Approximate values from a learned model.

ML-hybrid DFT (HSE06) predicts that Tl3TaS4 (110) (P-43m) (from the bulk band edges) has a VBM depth below vacuum of 5.70 eV.
ML-DFT (r2SCAN) gives Ba8Ga10O5(BO3)12 (001) (P-1) (from the bulk band edges) a VBM depth below vacuum of 5.67 eV.
ML-hybrid DFT (HSE06) gives Ca2ZnAsN (001) (P21/m) (from the bulk band edges) a VBM depth below vacuum of 2.58 eV.
ML-DFT (r2SCAN) gives Na2Cd3F8 (0001) (R-3m) (from the bulk band edges) a VBM depth below vacuum of 7.04 eV.
ML-hybrid DFT (HSE06) gives ordered Ga0.5In0.5P (11-20) (R3m) (from the bulk band edges) a VBM depth below vacuum of 5.45 eV.
ML-DFT (r2SCAN) predicts that PrGeBO5 (11-20) (P31) (from the bulk band edges) (remark: 4f levels left out) has a VBM depth below vacuum of 7.36 eV.
ML-r2SCAN+rVV10 gives Mg35Cd5Te8S32 (130) (I4) (from the bulk band edges) a VBM depth below vacuum of 5.03 eV.
ML-r2SCAN+U predicts that WTeO6 (011) (Imma) (from the bulk band edges) has a VBM depth below vacuum of 8.59 eV.
ML-hybrid DFT (HSE06) predicts that Ba5VO6 (10-1) (C2/m) (from the bulk band edges) has a VBM depth below vacuum of 2.22 eV.
ML-DFT (r2SCAN) gives YLiS2 (011) (P212121) (from the bulk band edges) a VBM depth below vacuum of 5.86 eV.
ML-DFT (r2SCAN) gives Ho3NiGaS7 (10-10) (P63) (from the bulk band edges) (remark: 4f levels left out) a VBM depth below vacuum of 5.94 eV.
ML-hybrid DFT (HSE06) predicts that Ga2MnO4 (100) (Ama2) (from the bulk band edges) has a VBM depth below vacuum of 6.74 eV.
ML-hybrid DFT (HSE06) predicts that Rb2Ge4Cu4Se9 (001) (Pm) (from the bulk band edges) has a VBM depth below vacuum of 3.96 eV.
ML-DFT (r2SCAN) predicts that LaSc3O6 (111) (Ia-3) (from the bulk band edges) has a VBM depth below vacuum of 5.77 eV.
ML-r2SCAN+U gives the (10-10) surface of CoNi2F6 (P-31m) (from the bulk band edges) a VBM depth below vacuum of 7.26 eV.
ML-hybrid DFT (HSE06) gives KHoS2 (10-14) (R-3m) (from the bulk band edges) (remark: 4f levels left out) a VBM depth below vacuum of 5.42 eV.